* VCrB30Mo7 (Im-3m, No. 229), Va_{B} migration, path: the easiest: ML-r2SCAN on a learned potential's paths migration energy barrier 1.17 eV
* MgTiO3(10−14) with a Cr(110) overlayer: ML-r2SCAN+rVV10 with HSE06 band edges n-SBH 0.83 eV
* BaSr3Mg2N3Cl3 (C2/m): ML-r2SCAN+rVV10 effective mass (holes) 5.0 m_0
* single-layer antimonene contacted by PtTe: ML-r2SCAN+rVV10 unrelaxed interfacial cleavage energy 0.39 J/m²